Output of a DFT surrogate (not calculations):

K3MgCdAs9 (space group P4/m) was studied in ML-r2SCAN+rVV10, where its mean electron effective mass equals 0.6 m_e.